Estimates from a network trained on simulations for known or invented materials

Calculations on monoclinic LaAc₂OsO₈ (space group P2/m) with ML-r2SCAN shifted to the HSE06 gap yield a long-wavelength limit of the optical refractive index n_∞ of 2.5.